Values estimated by a neural network for materials that may not exist

[ML-r2SCAN+rVV10] H10C14SeCl4 in P1: CBM effective mass = 4 m_0
[ML-r2SCAN+U+rVV10] LiFeCl4 in P-4n2: CBM effective mass = 33 m_0